monoclinic Tl₂Ti₆O₁₃ (space group C2/m) by ML-HSEsol → predicted energy band gap 3.65 eV
rhombohedral Sr₄Y₂CrCo₂O₁₂ (space group R3̄) by ML-DFT-HSE06 → predicted energy band gap 1.74 eV